Learned estimates of DFT results for known or invented materials:

compound, symmetry, case, theory, result
P2Te3, R-3m, calculated at 300 K, ML-r2SCAN, isotopically pure lattice thermal conductivity 1.59 W/(m K)
Bi4Ge5OsO18, P1, calculated at 300 K, ML-r2SCAN, isotopically pure lattice thermal conductivity 1.44 W/(m K)
CaLaAgF6, Cc, calculated at 300 K, ML-r2SCAN, isotopically pure lattice thermal conductivity 1.17 W/(m K)
TbOBr, P4/nmm, calculated at 300 K, ML-r2SCAN, isotopically pure lattice thermal conductivity 6.0 W/(m K)
MgMnNb2W2O12, Pna21, calculated at 300 K, ML-r2SCAN+U, isotopically pure lattice thermal conductivity 3.8 W/(m K)
La3Nb7SiO24, Ibca, -, ML-r2SCAN, mean lattice thermal conductivity with one isotope of each element at 300 K by the Boltzmann equation in r2SCAN 1.65 W/(m K)
PdPt2S4N2O15, C2/m, calculated at 300 K, ML-r2SCAN+rVV10, isotopically pure lattice thermal conductivity 3.3 W/(m K)
K2Dy2B2TeO10, P21/c, calculated at 300 K, ML-r2SCAN, isotopically pure lattice thermal conductivity 2.73 W/(m K)
Sb2PCl4F, P-1, temperature: 300, ML-r2SCAN, mean lattice thermal conductivity with one isotope of each element at 300 K by the Boltzmann equation in r2SCAN 0.49 W/(m K)
Mg4HfN4, I4/mmm, calculated at 300 K, ML-r2SCAN, isotopically pure lattice thermal conductivity 10.5 W/(m K)
BaZrF6, R-3, calculated at 300 K, ML-r2SCAN+U, isotopically pure lattice thermal conductivity 1.26 W/(m K)
RbKAs2S4, C2, calculated at 300 K, ML-r2SCAN+rVV10, isotopically pure lattice thermal conductivity 0.52 W/(m K)